However they are worded, all statements below give machine-learned estimates of the named method's results, not calculations or measurements. Some random noise has been added.

Estimated r2SCAN predicts the segregation energy per dopant atom for Zn at an interstitial site where HfNi2Si2 meets Si(111) (remark: an idealized interface) to be -2.0 eV.
If you need the energy of segregation (dopant at the optimal interface site minus dopant in the semiconductor) for an interstitial Sc atom at the buried interface of Sc3Si5-covered SiGe(001) (remark: an idealized interface), estimated r2SCAN gives about -2.3 eV.
Our estimated r2SCAN estimate of the interface segregation energy (lowest-energy interface site minus semiconductor bulk site) for the Zn_i defect at the boundary between SiGe(110) and a film of La (remark: an idealized interface) is -2.19 eV.
Estimated r2SCAN predicts the segregation energy (best interface site versus semiconductor bulk, negative values favour pile-up) for MoAl5 on Si(111) with B on the Si sublattice at the interface (remark: an idealized interface) to be -0.4 eV.
Estimated r2SCAN predicts the segregation energy (energy change on moving the dopant from inside the semiconductor to its most stable interface site) for the F interstitial where PdGe (MnP type) meets Si(111) (remark: an idealized interface) to be -0.92 eV.
This section concerns Lu3Si5 (AlB2 type with ordered vacancies) on Si(111) with substitutional Mg on the Si site at the interface (remark: an idealized interface), whose segregation energy per dopant atom in estimated r2SCAN is -1.8 eV.
Entry for Gd on SiGe(110) with B on the Si sublattice at the interface (remark: an idealized interface): estimated r2SCAN segregation energy (negative when the best interface site is more stable than a site inside the semiconductor) = -0.58 eV.
If you need the segregation energy (minimum dopant energy over interface sites minus its energy within the semiconductor) for a single W interstitial at the boundary between Si(110) and a film of Pt3In (relaxed from COD 9009698) (remark: an idealized interface), estimated r2SCAN gives -2.43 eV.
The estimated r2SCAN interfacial dopant segregation energy for the Au interstitial at the interface between VGe2 and Si(001) (remark: an idealized interface) is -2.7 eV.
With estimated r2SCAN, the segregation energy for a substitutional Al atom sitting between the amorphous Ho2Si2O7 film and the Si(001) surface (remark: an idealized interface; a learned potential made the glass) is -0.6 eV.
The entry for Ag at an interstitial site at the interface that Si(111) forms with Y5Ge3 (Mn5Si3 type) (remark: an idealized interface) records the estimated r2SCAN segregation energy (best interface site versus semiconductor bulk, negative values favour pile-up) as -2.03 eV.
Going by estimated r2SCAN, the interfacial segregation energy for a single Zn atom replacing Ge at the interface of Mo3Ge on Ge(110) (remark: an idealized interface) should be -0.7 eV.
Note on Na at an interstitial site at the plane of contact between La5Si3 (relaxed from COD 1531377) and Si(001) (remark: an idealized interface): segregation energy with estimated r2SCAN is about -1.5 eV.
Estimated r2SCAN minimum segregation energy (interface minus semiconductor interior, at the most favourable site) for Tm on SiGe(110) with an extra Mo atom between lattice sites at the interface (remark: an idealized interface): -1.95 eV.
System: an extra Ag atom between lattice sites at the interface between VSi2 and SiGe(001) (remark: an idealized interface); functional: estimated r2SCAN; minimum segregation energy (interface minus semiconductor interior, at the most favourable site): -2.3 eV.
